According to ML-r2SCAN, orthorhombic CuCa (Cmcm, no. 63) has a magnetic moment of 0.00 μB per atom. According to ML-r2SCAN+rVV10 shifted to the HSE06 gap, Na18PaSb8Te6Au3 (P63/mmc) has a birefringence at 589 nm of 1.0. At the ML-r2SCAN+rVV10 shifted to the HSE06 gap level, Rb2CrVS4 (Fddd) shows an efficiency of an ideal solar cell 0.5 μm thick by direct absorption of 22 %. According to ML-HSE06, KSrInH6 (F-43m) has a magnetic moment of 0.00 μB per atom.